Crystal	Symmetry	Case	Functional	Remark	Result
triclinic Cd5Al20As12Se5S8	P-1	(001) face	ML-r²SCAN+rVV10	-	IP 5.11 eV
orthorhombic MnCs2Br4	Pnma	-	ML-r²SCAN+rVV10	-	predicted band gap Eg 3.90 eV
orthorhombic Y2Se3	Pnma	Y on the Se site (Y_{Se}), growth conditions giving the lowest defect formation energy	ML-r²SCAN+rVV10 with HSE06 band edges	further charges may be stable	midgap formation energy 1.41 eV
rhombohedral Zn2LuLiTe4	R3m	Si-on-Lu substitution (Si_{Lu})	ML-DD-RSH-CAM	further charges may be stable	donor level (+/0) above Ev 0.90 eV